Rough figures, taken from calculations and perturbed at random

formula & symmetry & case & method & remark & result \\
\hline
silicon & - & Sb on Si's site next to Te on Si's site & approximate HSE06 & - & stabilization energy of the pair in Sb_Si(+1) + Te_Si(0) → Sb_Si–Te_Si(+1) 0.64 eV \\
polar orthorhombic HfO2 & Pca21 & Ta-on-Hf substitution and Si occupying one Hf site side by side & approximate HSE06 & the host may rearrange around Si_Hf–Ta_Hf(+3) & binding energy (positive if they attract) (Fermi level at the host's own trapped hole's level) 0.37 eV \\
4H-SiC & - & substitutional P on the C site immediately neighbouring substitutional Cl on the C site & approximate HSE06 & - & association energy for Cl_C(0) + P_C(+1) → Cl_C–P_C(+1) -0.14 eV \\
HfZrO4 & Pc & Zr vacancy paired with a single W atom replacing Hf at nearest-neighbour distance, an ordered alloy & approximate HSE06 & the host may rearrange around W_Hf–v_Zr(+1); the host may rearrange around v_Zr(-1); v_Zr can rearrange into a lower defect; a level of W_Hf–v_Zr may be missing & energy lowering upon pairing, W_Hf(+2) + v_Zr(-1) → W_Hf–v_Zr(+1) 1.06 eV \\
alpha-quartz SiO2 & P3221 & interstitial fluorine next to a H_i interstitial & approximate HSE06 & F_i can rearrange into a lower defect & binding energy (positive if they attract) (between neutral defects) 6.2 eV \\
bixbyite In2O3 & - & nearest-neighbor pair of a Ti atom occupying an In site and C at an O site & approximate HSE06 & the host may rearrange around C_O–Ti_In(+5); C_O–Ti_In(+5) may not be converged; the host may rearrange around C_O(+4) & binding energy (positive if they attract) (C_O(+4) + Ti_In(+1) → C_O–Ti_In(+5)) -0.94 eV \\
wurtzite GaN & - & 1NN complex of substitutional F on the N site with a single Mg atom replacing Ga & approximate HSE06 & - & binding energy when E_F lies at mid-gap 1 eV \\
β-Ga2O3 & - & nearest-neighbor pair of Mg replacing a Ga atom and Cl replacing an O atom & approximate HSE06 & - & binding energy of the 0 complex 0.69 eV \\
α-Al2O3 & - & C on Al's site next to C on O's site & approximate HSE06 & a level of C_Al–C_O may be missing & reaction energy gain for C_Al(+1) + C_O(-1) → C_Al–C_O(0) 4.03 eV \\
cuprite Cu2O & - & single Zn atom replacing Cu paired with Cl substituting for O at nearest-neighbour distance & approximate HSE06 & - & binding energy for E_F pinned at mid-gap 0.59 eV \\
crystalline InGaZnO4, with Ga and Zn ordered in rows & - & Zn on Ga's site next to interstitial H & approximate HSE06 & - & binding energy (positive if they attract) (Fermi level at the valence band's top) -0.04 eV \\